## Si/Si0.46875Ge0.53125 on GaAs(110)
ML-HSE06+SOC results
remark: this method failed a lab check
VBM of Si relative to Si0.46875Ge0.53125: -0.28 eV

## In0.3125Ga0.6875As0.375Sb0.625/In0.1875Al0.8125As0.5Sb0.5 on GaAs(110)
ML-HSE06+SOC results
remark: this method failed a lab check
VBM of In0.3125Ga0.6875As0.375Sb0.625 relative to In0.1875Al0.8125As0.5Sb0.5: 0.58 eV

## In0.3125Ga0.6875As/In0.0625Al0.9375As on ZnTe(110)
ML-HSE06+SOC results
remark: this method failed a lab check
VBM of In0.3125Ga0.6875As relative to In0.0625Al0.9375As: 0.40 eV

## In0.8125Al0.1875As0.25P0.75/Zn0.3125Cd0.6875Se heterojunction, strained to InP (001)
ML-HSE06+SOC results
remark: this method failed a lab check
VBM of In0.8125Al0.1875As0.25P0.75 relative to Zn0.3125Cd0.6875Se: 0.38 eV

## AlAs0.875Sb0.125/GaSb heterojunction, strained to GaSb (001)
ML-HSE06+SOC results
remark: this method failed a lab check
VBM of AlAs0.875Sb0.125 relative to GaSb: -0.70 eV

## Al0.375Ga0.625Sb/GaSb heterojunction, strained to Zn0.25Cd0.75Se (001)
ML-HSE06+SOC results
remark: this method failed a lab check
VBM of Al0.375Ga0.625Sb relative to GaSb: -0.17 eV

## In0.8125Al0.1875As/Al0.25Ga0.75As0.25Sb0.75 heterojunction, strained to GaSb (001)
ML-HSE06+SOC results
remark: this method failed a lab check
VBM of In0.8125Al0.1875As relative to Al0.25Ga0.75As0.25Sb0.75: -0.46 eV

## CdSe/InAs0.375P0.625 heterojunction, strained to GaAs (001)
ML-HSE06+SOC results
remark: this method failed a lab check
VBM of CdSe relative to InAs0.375P0.625: -0.53 eV

## Hg0.125Zn0.875S0.1875Se0.8125/In0.625Al0.375As on In0.75Al0.25As(001)
ML-HSE06+SOC results
remark: this method failed a lab check
VBM of Hg0.125Zn0.875S0.1875Se0.8125 relative to In0.625Al0.375As: -0.41 eV

## AlAs0.75P0.25/Si0.28125Ge0.71875 on GaAs(001)
ML-HSE06+SOC results
remark: this method failed a lab check
VBM of AlAs0.75P0.25 relative to Si0.28125Ge0.71875: -1.08 eV

## MgS0.25Te0.75/In0.375Al0.625As heterojunction, strained to CdTe (001)
ML-HSE06+SOC results
remark: this method failed a lab check
VBM of MgS0.25Te0.75 relative to In0.375Al0.625As: -0.87 eV

## Al0.4375Ga0.5625As0.9375Sb0.0625/In0.25Al0.75As0.75Sb0.25 heterojunction, strained to GaAs (001)
ML-HSE06+SOC results
remark: this method failed a lab check
VBM of Al0.4375Ga0.5625As0.9375Sb0.0625 relative to In0.25Al0.75As0.75Sb0.25: -0.26 eV

## In0.375Al0.625P/Hg0.25Zn0.4375Cd0.3125S heterojunction, strained to Si0.75Ge0.25 (001)
ML-HSE06+SOC results
remark: this method failed a lab check
VBM of In0.375Al0.625P relative to Hg0.25Zn0.4375Cd0.3125S: 0.49 eV

## Al0.3125Ga0.6875Sb/MgSe0.75Te0.25 heterojunction, strained to GaSb (110)
ML-HSE06+SOC results
remark: this method failed a lab check
VBM of Al0.3125Ga0.6875Sb relative to MgSe0.75Te0.25: 1.96 eV

## In0.3125Al0.6875P/GaAs0.8125Sb0.1875 on GaAs(001)
ML-HSE06+SOC results
remark: this method failed a lab check
VBM of In0.3125Al0.6875P relative to GaAs0.8125Sb0.1875: -1.12 eV

## ZnTe/Zn0.25Cd0.5Mg0.25Se heterojunction, strained to GaSb (001)
ML-HSE06+SOC results
remark: this method failed a lab check
VBM of ZnTe relative to Zn0.25Cd0.5Mg0.25Se: 0.93 eV